Estimates, from a fitted model

compound | ML-estimated thermal conductivity k [W/m·K]
CuMnO3, 4.83
Bi2MoSe5, 1.38
Ge0.7Sn0.3Sc2Te4, 0.86
Li0.23Te0.77, 2.94
Pr2As7Pt12, 6.1
NaReS4, 2.20
Ge4Se3, 1.37
Zn0.98Ba0.02Se, 8.3
TiTeO4 (Cmmm, no. 65), 1.54
CrAsS (Pbca, no. 61), 5.8
Na3Sb5O14, 5.1
PbAgCl5, 0.460
Ag3NbS1.31Se2.69, 0.69
AsBaS, 1.17
KBiTe2, 0.78
Sr3Ga6Bi4O18, 1.75
Sr4In12Sb2Pb2Ni3, 16.4
Mn3Se4 (P2_1/c, no. 14), 1.56
GeS2O3, 3.66
Si0.8Ge0.2O2, 4.09
YNiAs, 9.2
CdInSbSe, 3.35
Cu0.65Zn0.35Cr2Se4, 2.29
CuSb2Ir, 20.9
Ho6MnTe2, 1.35
SrSc2Se4, 1.85
Ca2.6496Ba0.2304Fe0.09Mn0.03Al2Si3O12, 5.9
Zr0.9Y0.1O1.926, 2.93
Ga1.71Sb0.29Te0.15, 7.4
Mg3Ga2Si3O12 (Ia-3d), 4.08
Hf3Co3Sb4 (I-43d, no. 220), 4.47
Na7InSe5, 1.38